These calculated values have been blurred a little, so none is exact.

For a system consisting of WTeSe on MoTe2 (remark: this method failed a lab check: barrier for holes), the approximate r2SCAN+rVV10 with HSE06 band edges E_v(MoTe2) - E_v(WTeSe) is -0.1 eV.
Q: What is the approximate r2SCAN+rVV10 with HSE06 band edges E_v(InSe) - E_v(BN) for BN on InSe (remark: this method failed a lab check: barrier for holes)? A: about 0.17 eV.
Turning to a GaS/MgPSe3 van der Waals heterostructure (remark: this method failed a lab check: barrier for holes), the approximate r2SCAN+rVV10 with HSE06 band edges E_v(MgPSe3) - E_v(GaS) amounts to about -0.3 eV.
The approximate r2SCAN+rVV10 with HSE06 band edges E_v(HfSeS) - E_v(Mo0.5W0.5Te2) for a MoxW1−xTe2 (x = 0.5)/HfSeS van der Waals heterostructure (remark: this method failed a lab check: barrier for holes) is -1.1 eV.
When a WSeS/MoxW1−xSe2 (x = 0.75) van der Waals heterostructure (remark: this method failed a lab check: barrier for holes) is treated with approximate r2SCAN+rVV10 with HSE06 band edges, the E_v(Mo0.75W0.25Se2) - E_v(WSeS) is about 0.64 eV.
Property: E_v(ZrNCl) - E_v(Sb2Te3); system: a Sb2Te3/ZrNCl van der Waals heterostructure (remark: this method failed a lab check: barrier for holes); approximate r2SCAN+rVV10 with HSE06 band edges value: -2.3 eV.
